Estimated by a model fitted to DFT

Formula & Theory & Remark & Result \\
\hline
P63/mmc Ti2GaN(0001) on Cmcm TaB(111) & estimated r2SCAN+rVV10 & - & interface separation energy 4.74 J/m^2 \\
R-3m NaYS2(0001) on R-3m YOF(0001) & estimated r2SCAN+rVV10 & - & interface separation energy 0.42 J/m^2 \\
Im-3m Nb(100) on Fm-3m Pt(100) & estimated r2SCAN+rVV10 & - & interface separation energy 5.47 J/m^2 \\
cubic TaC (100) grown on B2 ThTe (110) & estimated r2SCAN+rVV10 & - & interface separation energy 1.71 J/m^2 \\
Fm-3m ScB12(100) on P-62m TaN(10-10) & estimated r2SCAN+rVV10 & - & interface separation energy 4.21 J/m^2 \\
trigonal Mg$_{4}$Ta$_{2}$O$_{9}$ (0001) grown on trigonal CaCd$_{2}$As$_{2}$ (0001) & estimated r2SCAN+rVV10 & - & interface separation energy 0.79 J/m^2 \\
cubic Nb$_{3}$Sn (110) grown on CsCl-type ErMg (110) & estimated r2SCAN+rVV10 & - & interface separation energy 3.08 J/m^2 \\
film of Zn (0001) on WC-terminated W$_{2}$C (110) (ζ-Fe2N structure) & estimated r2SCAN+rVV10 & this method has passed no lab check, and failed one on pairs that react & work of interfacial separation per unit area 2.68 J/m^2 \\
C11b TaNi$_{2}$ (001) grown on orthorhombic PtSi (100) & estimated r2SCAN+rVV10 & - & interface separation energy 4.07 J/m^2 \\
cubic Ir$_{3}$Ge$_{7}$ (110) grown on fluorite-type PtIn$_{2}$ (110) & estimated r2SCAN+rVV10 & - & interface separation energy 2 J/m^2 \\
face-centered cubic Pt (100) grown on cubic FeNi$_{3}$ (100) & estimated r2SCAN+rVV10 & - & interface separation energy 5.33 J/m^2 \\
tetragonal ZrSiS (001) grown on rhombohedral Y$_{2}$C (0001) & estimated r2SCAN+rVV10 & - & interface separation energy 2.24 J/m^2 \\
Pm-3m MgPd(111) on Fd-3m HfW2(111) & estimated r2SCAN+rVV10 & - & interface separation energy 3.98 J/m^2 \\
MgCu2-type ScNi$_{2}$ (110) grown on hexagonal Zr$_{5}$Ge$_{3}$ (10$\bar{1}$0) & estimated r2SCAN+rVV10 & - & interface separation energy 3.57 J/m^2 \\
P6/mmm LaCu2(0001) on Fm-3m Ir(111) & estimated r2SCAN+rVV10 & - & interface separation energy 3.87 J/m^2 \\
cubic PbS (111) grown on hexagonal Li$_{3}$P (0001) & estimated r2SCAN+rVV10 & - & interface separation energy 1.06 J/m^2 \\